Surrogate-model predictions

Tm2O2S(0001) (P-3m1) grown on ZnS(10-10) (P63mc) [4H polytype] by ML-estimated r²SCAN+rVV10 => work of separation 0.8 J/m²
GaP(100) (F-43m) grown on CaI2(0001) (P-3m1) by ML-estimated r²SCAN+rVV10 => work of separation 0.21 J/m²
Cr(100) (Im-3m) grown on FeNi3(110) (Pm-3m) by ML-estimated r²SCAN+rVV10 => work of separation 4.19 J/m²
Au(001) on top of matlockite-type LaOCl(001) by ML-estimated r²SCAN+rVV10 (remark: this method failed a lab check: a work of adhesion's change between two substrates) => work of separation 0.47 J/m²
I4/mmm NbPd3(001) on Fm-3m NiSi2(111) by ML-estimated r²SCAN+rVV10 => work of separation 3.57 J/m²
P63/mmc Ti2AlN(0001) on Pm-3m PrCd(111) by ML-estimated r²SCAN+rVV10 => work of separation 2.72 J/m²
BaAg2(121) (Imma) grown on NbN(100) (Fm-3m) by ML-estimated r²SCAN+rVV10 => work of separation 1.16 J/m²
TbTe(100) (Fm-3m) grown on IrO2(101) (P42/mnm) by ML-estimated r²SCAN+rVV10 => work of separation 2.59 J/m²
AgInSe2(110) (I-42d) grown on SrS2(112) (I4/mcm) by ML-estimated r²SCAN+rVV10 => work of separation 0.85 J/m²
Mo3Si(110) (Pm-3n) grown on BaTiO3(100) (P4mm) by ML-estimated r²SCAN+rVV10 (remark: this method failed a lab check: work of separation) => work of separation 2.71 J/m²
Ba(110) on CaO(110) (rock salt structure) by ML-estimated r²SCAN+rVV10 (remark: this method failed a lab check: a work of adhesion's change between two substrates) => work of separation 1.11 J/m²
CaAg(111) (Cmcm) grown on V2C(110) (Pbcn) by ML-estimated r²SCAN+rVV10 => work of separation 2.15 J/m²
Pbam Y4C5(110) on Fm-3m PaN(100) by ML-estimated r²SCAN+rVV10 => work of separation 1.95 J/m²
W5Si3(110) (I4/mcm) grown on Tm(10-11) (P63/mmc) by ML-estimated r²SCAN+rVV10 => work of separation 3.63 J/m²
Co(110) (Fm-3m) grown on YB12(110) (Fm-3m) by ML-estimated r²SCAN+rVV10 => work of separation 4.66 J/m²
Cu2GeSe3(010) (Cc) grown on Bi2Sn2O7(110) (Fd-3m) by ML-estimated r²SCAN+rVV10 => work of separation 0.75 J/m²
LaRh(001) (Cmcm) grown on WS2(0001) (P63/mmc) by ML-estimated r²SCAN+rVV10 (remark: this method failed a lab check: work of separation) => work of separation 1.13 J/m²
P4/mmm MnPt(110) on P2/c InTaO4(11-1) by ML-estimated r²SCAN+rVV10 (remark: this method failed a lab check: work of separation) => work of separation 1.47 J/m²
ScB12(111) (Fm-3m) grown on YAlO3(110) (Pnma) by ML-estimated r²SCAN+rVV10 (remark: this method failed a lab check: work of separation) => work of separation 1.96 J/m²
Hf3AlN(001) (Cmcm) grown on AcH2(110) (Fm-3m) by ML-estimated r²SCAN+rVV10 => work of separation 1.8 J/m²
LuMg(100) (Pm-3m) grown on ZnTe(110) (F-43m) by ML-estimated r²SCAN+rVV10 (remark: this method failed a lab check: work of separation) => work of separation 2.05 J/m²
CoAl(110) on top of SnO2-terminated cubic perovskite-type BaSnO3(001) by ML-estimated r²SCAN+rVV10 (remark: this method failed a lab check: a work of adhesion's change between two substrates) => work of separation 2.1 J/m²
RbTmS2(10-14) (R-3m) grown on Bi2Te3(0001) (R-3m) by ML-estimated r²SCAN+rVV10 => work of separation 0.33 J/m²
P63/mmc Be(0001) on Pnnm InS(101) by ML-estimated r²SCAN+rVV10 (remark: this method failed a lab check: work of separation) => work of separation 1.05 J/m²